TiS (P63/mmc) by ML-r2SCAN meta-GGA (remark: without LO-TO splitting) → highest Γ-point phonon frequency 370 cm^-1
tetragonal Cu2MnInTe4 (I-42m) by ML-r2SCAN+rVV10 (remark: without LO-TO splitting) → highest Γ-point phonon frequency 199 cm^-1